Machine-learning estimates, not calculations

Formula, Space group, Case, Method, Remark, Double donor level (+2/+1) below E_c [eV]
2H-WSe₂, "P6₃/mmc, #194", Br-H pair (Br_Se–Hᵢ), estimated HSE06 hybrid DFT, shallow levels aren't counted, 0.62